Surrogate-model predictions

{"formula": "film of rhombohedral Ti5Al2C3 (0001) on cubic YB12 (100)", "xc": "estimated r2SCAN+rVV10", "work of separation [J m-2]": 4.92}
{"formula": "film of hexagonal Hf (0001) on orthorhombic KCuO2 (110)", "xc": "estimated r2SCAN+rVV10", "remark": "this method failed a lab check: work of separation", "work of separation [J m-2]": 5.97}
{"formula": "film of cubic SrS (100) on orthorhombic In4Te3 (010)", "xc": "estimated r2SCAN+rVV10", "work of separation [J m-2]": 0.28}
{"formula": "film of hexagonal Dy (10-10) on tetragonal Nb3Si (100)", "xc": "estimated r2SCAN+rVV10", "work of separation [J m-2]": 3.06}
{"formula": "Nb (110) on top of Ta-terminated aluminium diboride-type TaB2 (0001)", "xc": "estimated r2SCAN+rVV10", "remark": "this method has passed no lab check, and failed one on pairs that react", "work of separation [J m-2]": 5.4}
{"formula": "Cmcm BaPd(010) on P63/mmc Ti3Al(10-10)", "xc": "estimated r2SCAN+rVV10", "work of separation [J m-2]": 1.88}
{"formula": "film of cubic ZrIr3 (111) on monoclinic Pd5B2 (100)", "xc": "estimated r2SCAN+rVV10", "work of separation [J m-2]": 4.28}
{"formula": "film of tetragonal Ti4O5 (100) on cubic TaC (100)", "xc": "estimated r2SCAN+rVV10", "work of separation [J m-2]": 1.96}
{"formula": "Imm2 Cu2SnTe3(010) on P63/mmc InGaO3(0001)", "xc": "estimated r2SCAN+rVV10", "remark": "this method failed a lab check: work of separation", "work of separation [J m-2]": 0.79}
{"formula": "film of orthorhombic PdGe (101) on tetragonal ScVO4 (101)", "xc": "estimated r2SCAN+rVV10", "remark": "this method failed a lab check: work of separation", "work of separation [J m-2]": 0.74}
{"formula": "film of orthorhombic Cu2GeTe3 (010) on tetragonal PbClF (001)", "xc": "estimated r2SCAN+rVV10", "remark": "this method failed a lab check: work of separation", "work of separation [J m-2]": 0.22}
{"formula": "P41212 Ti5Si4(001) on Fm-3m RbBr(110)", "xc": "estimated r2SCAN+rVV10", "remark": "this method failed a lab check: work of separation", "work of separation [J m-2]": 0.62}